- wurtzite-derived Zn₃MoN₄ (010) surface: ML-r2SCAN meta-GGA surface formation energy 0.95 J/m²